Machine-learning estimates, not calculations

formula & system & theory & result \\
\hline
monoclinic HfO2 & Li replacing a Hf atom paired with a Sc atom occupying a Hf site & estimated HSE06 & binding energy (positive if they attract) (Li_Hf(0) + Sc_Hf(-1) → Li_Hf–Sc_Hf(-1)) 0.44 eV \\
3C-SiC & extra H atom between lattice sites adjacent to the La_Si substitutional defect & ML-HSE06 & binding energy with the Fermi level at the conduction band's bottom 0.83 eV \\